Surrogate-model predictions

surrogate HSE06 predicts that C on Hf's site next to F on O's site in monoclinic HfO2 (remark: shallow levels aren't counted) has an energy of the -1/-3 transition above the valence band top of 4.72 eV.
ML-predicted HSE06 gives lanthanum in place of one carbon atom next to a Ru_C substitution in 4H-SiC (space group P63mc) a binding energy in the neutral charge state of 1.37 eV.